Predictions of a model fitted to DFT for materials that may not exist.

interface of AlAs₁₋ₓSbₓ (x = 0.75) with In₀.₃₁₂₅Al₀.₆₈₇₅As₀.₂₅Sb₀.₇₅ (substrate: InP(001)) by ML-HSE06 with spin–orbit coupling (remark: this method failed a lab check) → valence band offset ΔEv (positive if lower in the second layer) -0.25 eV